Machine-learning estimates, not calculations

With ML-predicted r2SCAN+rVV10, we obtain for F-43m GaP(100) on Ibam SiS2(010) a work of separation of 0.31 J/m².

Calculations on Fm-3m Pt(100) on P63/mmc Ti3Al(10-10) with ML-predicted r2SCAN+rVV10 yield a work of separation of 6.36 J/m².

With ML-predicted r2SCAN+rVV10, we obtain for the ZrTe(10-10) [P-6m2]/Sr2NI(10-14) [R-3m] interface (remark: this method failed a lab check: work of separation) a work of separation of 0.43 J/m².

Calculations on the TaSi2(10-11) [P6422]/V3Sn(100) [Pm-3n] interface with ML-predicted r2SCAN+rVV10 yield a work of separation of 4.05 J/m².

With ML-predicted r2SCAN+rVV10, we obtain for the KErS2(10-14) [R-3m]/KBrO3(11-20) [R3m] interface a work of separation of 0.5 J/m².

With ML-predicted r2SCAN+rVV10, we obtain for Im-3m K(100) on I4/m Hf5Te4(110) a work of separation of 0.41 J/m².

With ML-predicted r2SCAN+rVV10, we obtain for the Ti2AlC(0001) [P63/mmc]/Nd2O2Te(103) [I4/mmm] interface (remark: this method failed a lab check: work of separation) a work of separation of 2.14 J/m².

With ML-predicted r2SCAN+rVV10, we obtain for Fm-3m Al(110) on F-43m NiMnSb(100) a work of separation of 3.04 J/m².

Calculations on the RbF(100) [Fm-3m]/ThOS(001) [P4/nmm] interface with ML-predicted r2SCAN+rVV10 yield a work of separation of 0.35 J/m².

With ML-predicted r2SCAN+rVV10, we obtain for the In(101) [I4/mmm]/BaBiO3(10-1) [C2/m] interface (remark: this method failed a lab check: work of separation) a work of separation of 1.6 J/m².

With ML-predicted r2SCAN+rVV10, we obtain for the TaIr3(100) [Pm-3m]/TmAu(110) [Pm-3m] interface a work of separation of 4.04 J/m².

With ML-predicted r2SCAN+rVV10, we obtain for NiGe(111) covered by Rh(001) (remark: this method has passed no lab check, and failed one on pairs that react) a work of separation of 4.26 J/m².